Formula & Space group & Case & Theory & Remark & Formation energy at the VBM for charge state +1 [eV] \\
\hline
AgGaSeS & Cc & Se vacancy, in the growth that favours it most & ML-r²SCAN with HSE06 band edges & further charges may be stable & 1.69 \\
NiInGaO$_4$ & Cmcm, #63 & indium antisite on the nickel site, growth conditions most conducive to defect formation & ML-r²SCAN with HSE06 band edges & further charges may be stable & -1.88 \\
Sm$_2$ScAlO$_6$ & P2$_1$/c, #14 & substitutional silicon impurity at the aluminum site, growth conditions most conducive to defect formation & ML-r²SCAN with HSE06 band edges & further charges may be stable & -3.02 \\
ordered Mg$_{0.5}$Cd$_{0.5}$S & Pmc2$_1$, #26 & sulfur antisite on the cadmium site, growth conditions most conducive to defect formation & ML-r²SCAN+rVV10 with HSE06 band edges & further charges may be stable & 1.25 \\